Machine-learning estimates for materials that may not exist

Calculations on orthorhombic MgFeMoO₄ (Imma, orthorhombic) with ML-r2SCAN+U yield a predicted hydrostatic deformation potential of the gap (dE_g/dlnV) of 1.49 eV.